Read every value below as a machine-learned estimate of what the stated method would give, not as a calculation or measurement. Some random noise has been added.

Within the estimated DFT-r2SCAN approximation, the segregation energy (minimum dopant energy over interface sites minus its energy within the semiconductor) for Pt2Ga3 on silicon(111) with substitutional In at the interface (remark: an idealized interface) takes the value about -1.7 eV.
Entry for a single Cu interstitial at the junction of scandium and SiGe(110) (remark: an idealized interface): estimated DFT-r2SCAN bulk-to-interface transfer energy (dopant energy at the best interface site minus that in the semiconductor) = -2.6 eV.
As for the tungsten carbide/silicon(100) heterointerface hosting an interstitial N atom (remark: an idealized interface), the bulk-to-interface segregation energy with estimated DFT-r2SCAN comes out at about -2.01 eV.
For a system consisting of a single Bi atom replacing Ge located at the germanium(100)/La3Sn7 boundary (remark: an idealized interface), the estimated DFT-r2SCAN dopant segregation energy is about -1.4 eV.
The estimated DFT-r2SCAN result for the interface segregation energy (referenced to the dopant inside the semiconductor, negative if the best interface site attracts it) of an extra Al atom between lattice sites sitting between the Pd2Ge (Fe2P type) film and the silicon(111) surface (remark: an idealized interface) is -3.0 eV.
Within the estimated DFT-r2SCAN approximation, the segregation energy per dopant atom for one Zr atom in an interstitial position at the boundary between silicon(100) and a film of chromium (remark: an idealized interface) takes the value -3.2 eV.
Evaluating the interfacial segregation energy (energy at the preferred interface site, taking the semiconductor interior as zero) for the Ga-on-Si substitution at the buried interface of platinum monogermanide-covered silicon(111) (remark: an idealized interface) with estimated DFT-r2SCAN gives -1.0 eV.
If estimated DFT-r2SCAN is used for the Bi_Si substitutional defect at an interface site in the hafnium disilicide/SiGe(100) stack (remark: an idealized interface), the resulting segregation energy (best interface site versus semiconductor bulk, negative values favour pile-up) is -1.42 eV.
In the case of the Ca5Ge3 (relaxed from COD 1525750)/SiGe(100) interface with the W_i defect (remark: an idealized interface), the segregation energy (dopant energy at the best interface site minus that inside the semiconductor) from estimated DFT-r2SCAN is -0.7 eV.
If estimated DFT-r2SCAN is used for substitutional Se at the boundary between silicon(100) and a film of Mo3Ge (remark: an idealized interface), the resulting bulk-to-interface transfer energy (dopant energy at the best interface site minus that in the semiconductor) is -2.6 eV.
Note on a substitutional P atom at the interface between palladium monosilicide and silicon(110) (remark: an idealized interface): bulk-to-interface segregation energy with estimated DFT-r2SCAN is -0.9 eV.
Checked the estimated DFT-r2SCAN interface segregation energy (lowest-energy interface site minus semiconductor bulk site) for Sn on a host lattice site at the buried interface of zirconium (hcp)-covered silicon(111) (remark: an idealized interface) and got -0.8 eV.
For the N_i defect at the a-Y2Zr2O7/Si3Ge(001) interface (remark: an idealized interface; a learned potential made the glass), estimated DFT-r2SCAN gives the interfacial dopant segregation energy as -1.34 eV.
Here the segregation energy per atom (most stable interface position minus a position inside the semiconductor) for a substitutional B atom placed at the platinum ditelluride (relaxed from COD 1537197)-on-silicon(110) interface (remark: an idealized interface) is given by estimated DFT-r2SCAN as 0.03 eV.
In the estimated DFT-r2SCAN description of the zirconium monogermanide/germanium(100) heterointerface hosting interstitial Pt (remark: an idealized interface), the segregation energy (energy change on moving the dopant from inside the semiconductor to its most stable interface site) is -2.9 eV.
The dopant segregation energy obtained with estimated DFT-r2SCAN for an interface between YGa6 and silicon(100) containing the Zn_i defect (remark: an idealized interface) is about -1.9 eV.
